| crystal | functional | remark | result |
|---|---|---|---|
| interface of Bi0.5La0.5ScO3 with Bi0.5La0.5GaO3, strained to KTaO3 (001) | an ML model of a dielectric-dependent hybrid + spin-orbit coupling | this method failed a lab check | barrier height for holes going from La0.5Bi0.5ScO3 to La0.5Bi0.5GaO3 0.20 eV |
| interface of sodium tantalate with sodium antimonate, strained to KNbO3 (001) | an ML model of a dielectric-dependent hybrid + spin-orbit coupling | this method failed a lab check | barrier height for holes going from NaTaO3 to NaSbO3 0.39 eV |
| interface of lanthanum aluminate with Bi0.5La0.5ScO3, strained to SrTiO3 (001) | an ML model of a dielectric-dependent hybrid + spin-orbit coupling | this method failed a lab check | barrier height for holes going from LaAlO3 to La0.5Bi0.5ScO3 -0.91 eV |
| interface of barium titanate with sodium antimonate, strained to LaGa0.5Sc0.5O3 (001) | an ML model of a dielectric-dependent hybrid + spin-orbit coupling | this method failed a lab check | barrier height for holes going from BaTiO3 to NaSbO3 0.95 eV |